A fitted model's guesses for possibly hypothetical materials (not simulated directly):

Calculations on the hexagonal AgCoO2(0001)/orthorhombic Ge2ON2(110) interface with ML-r2SCAN+rVV10 (remark: this method failed a lab check) yield a work of separation of 1.7 J/m².